Estimated by a model fitted to DFT

{"formula": "monoclinic HfO2", "case": "nearest-neighbour configuration of S on the O sublattice and one Y atom in place of a host Hf atom", "xc": "ML-predicted HSE06", "complex binding energy with E_F at the host's own trapped hole's level [eV]": 1.39}
{"formula": "zinc-blende GaP", "case": "complex of Be on the Ga site and In in place of one Ga atom", "xc": "ML-HSE06", "binding energy (positive if they attract) (Be_Ga(-1) + In_Ga(0) → Be_Ga–In_Ga(-1)) [eV]": 0.05}
{"formula": "α-quartz SiO2", "case": "Mg_Si-Na_Si complex", "xc": "ML-predicted HSE06", "binding energy (Fermi level at the valence band's top) [eV]": 2.6}
{"formula": "rutile SnO2", "case": "Sr on Sn's site next to Zn on Sn's site", "xc": "ML-predicted HSE06", "fixed-charge binding energy for Sr_Sn(-2) + Zn_Sn(-2) → Sr_Sn–Zn_Sn(-4) [eV]": -1.36}
{"formula": "β-Ga2O3", "case": "hafnium atom occupying a gallium site next to sodium substituting for gallium", "xc": "ML-predicted HSE06", "binding energy (positive if they attract) (Hf_Ga(+1) + Na_Ga(+1) → Hf_Ga–Na_Ga(+2)) [eV]": -0.05}
{"formula": "crystalline InGaZnO4, with Ga and Zn ordered in rows", "case": "complex of Se replacing an O atom and a vacancy on the In site", "xc": "surrogate HSE06", "binding energy, neutral complex from neutral partners [eV]": 3.59}
{"formula": "4H-SiC", "case": "Fe_i-H_i complex", "xc": "ML-HSE06", "pair binding energy (Fe_i(0) + H_i(+1) → Fe_i–H_i(+1)) [eV]": 1.3}
{"formula": "hexagonal La2O3", "case": "molybdenum in place of one lanthanum atom next to substitutional sulfur on the oxygen sublattice", "xc": "surrogate HSE06", "complex binding energy, Mo_La(+3) + S_O(+2) → Mo_La–S_O(+5) [eV]": 0.22}